Surrogate-model predictions for known or invented materials (not first-principles results).

ML-r²SCAN+U gives MnCoPd₂F₉ in P4₂/mnm, No. 136 an E_form of -2.1 eV atom⁻¹.

ML-HSE06 + SOC predicts that Al0.5Ga0.5Sb/In0.75Al0.25As0.75Sb0.25 on CdSe0.5625Te0.4375(110) (remark: this method failed a lab check) has a hole barrier from Al₀.₅Ga₀.₅Sb into In₀.₇₅Al₀.₂₅As₀.₇₅Sb₀.₂₅ of 0.2 eV.

an ML model of a learned potential predicts that a-Si₁₃Ga₃S₈₄ has a specific mass of 1.9 g/cc.

ML-HSE06 predicts that Tl₂TiS₄ in Pbca, No. 61 has an ε_inf of 7.7.

ML-DD-RSH-CAM predicts that Ca at the Na position in NaZr₅N₇ in R3̄m, No. 166 (remark: further charges may be stable) has a (0/+) donor level above the valence band of 2.2 eV.

ML-r²SCAN with HSE06's shift predicts that a-Al₀.₈₅Ba₀.₁₅O₀.₆₉₈N₀.₄₈₅ (remark: a learned potential made the glass; this method failed a lab check) has a predicted Tauc band gap of 4.1 eV.

ML-r²SCAN with HSE06 band edges predicts that AlAs(001) contacted by MoRh₃ (remark: this method failed a lab check) has a Schottky barrier to the conduction band of 1.0 eV.

ML-r²SCAN+rVV10 predicts that Si-terminated 312 MAX-type Ti₃SiC₂(0001) covered by Ti(0001) (remark: this method failed a lab check) has a work of separation of 5.0 J m-2.